Estimated by a model fitted to DFT

Task: estimate the ML-predicted HSE06 result for interstitially diffusing Au carrying total charge -1 in fluorite CaF2.
Answer: rate-limiting migration barrier 1.04 eV

Q: What does ML-predicted r2SCAN give for the -2 state of Ge atom at an interstitial site in orthorhombic Si2N2O?
A: The migration barrier is 1.28 eV.

Q: What does ML-predicted r2SCAN give for Ni migration by the interstitial mechanism in ZnO (space group P63mc) (wurtzite, charge +1)?
A: The hopping barrier for long-range diffusion is 0.45 eV.

Q: What does ML-estimated r2SCAN give for O_N bound to a nearest-neighbour N vacancy carrying total charge +4 in AlN (space group P63mc) (wurtzite)?
A: The migration barrier is 2.5 eV.

Task: estimate the ML-HSE06 result for interstitial Bi carrying total charge -1 in diamond.
Answer: migration barrier 6.24 eV

Task: estimate the ML-estimated r2SCAN result for the +2 state of the Fe interstitial in zinc-blende GaAs.
Answer: migration enthalpy 0.56 eV

Q: What does surrogate r2SCAN give for Nb migration by the interstitial mechanism in SrTiO3 (space group I4/mcm) (tetragonal, charge +3)?
A: The migration enthalpy is 2.08 eV.

Q: What does estimated r2SCAN give for the Hf interstitial [+4] in ZrO2 (space group P42/nmc) (tetragonal)?
A: The migration barrier is 2.72 eV.

Q: What does estimated HSE06 give for diffusing Ag interstitials with charge +1 in GaN (space group P63mc) (wurtzite)?
A: The diffusion barrier is 0.77 eV.

Q: What does ML-estimated r2SCAN give for Mn migration by the interstitial mechanism in ZnSe (space group F-43m) (zinc-blende, charge +2)?
A: The energy barrier for diffusion (excluding formation) is 0.57 eV.

Task: estimate the surrogate r2SCAN result for the In_Si-V_Si pair carrying total charge -1 in SiC (3C).
Answer: diffusion barrier 4.79 eV

Task: estimate the ML-predicted r2SCAN result for La atom at an interstitial site with charge +3 in ZrSiO4 (space group I41/amd) (zircon-type).
Answer: diffusion barrier 1.58 eV

Q: What does surrogate r2SCAN give for the P interstitial with charge +3 in zinc-blende CdTe?
A: The migration barrier is 0.96 eV.

Q: What does ML-predicted r2SCAN give for Hf hopping via vacancies in TaN (space group P-6m2) (WC-type, on Ta's site, paired with a vacancy of Ta)?
A: The rate-limiting migration barrier is 4.17 eV.

Q: What does estimated r2SCAN give for the Se_O–V_O complex in the +2 charge state in HfO2 (space group P21/c) (monoclinic)?
A: The energy barrier for diffusion (excluding formation) is 2.73 eV.

Q: What does surrogate r2SCAN give for the interstitial Ta atom in charge state +1 in BeO (wurtzite)?
A: The long-range migration barrier is 1.98 eV.

Task: estimate the ML-r2SCAN result for interstitial nitrogen diffusion in BAs (space group F-43m) (zinc-blende, charge +3).
Answer: hopping barrier for long-range diffusion 1.61 eV

Q: What does ML-r2SCAN give for vacancy-mediated Mn_C (V_C partner) in rock-salt TaC?
A: The migration enthalpy is 4.28 eV.

Task: estimate the ML-predicted r2SCAN result for P interstitial carrying total charge -1 in ZnTe (zinc-blende).
Answer: kinetic barrier to long-range diffusion 0.67 eV

Task: estimate the surrogate r2SCAN result for interstitial Be atoms [+2] in AlAs (space group F-43m) (zinc-blende).
Answer: hopping barrier for long-range diffusion 0.46 eV

Q: What does surrogate r2SCAN give for Nb on the Ag site paired with a Ag vacancy in Ag (space group Fm-3m) (fcc)?
A: The migration barrier is 0.61 eV.

Q: What does ML-predicted r2SCAN give for N on interstitial sites carrying total charge 0 in GaP (space group F-43m) (zinc-blende)?
A: The migration barrier is 1.33 eV.

Task: estimate the ML-HSE06 result for N(i) with charge +5 in bixbyite In2O3.
Answer: migration barrier 1.63 eV

Task: estimate the estimated r2SCAN result for the La_N-V_N pair in ZrN (space group Fm-3m) (rock-salt).
Answer: hopping barrier for long-range diffusion 3.92 eV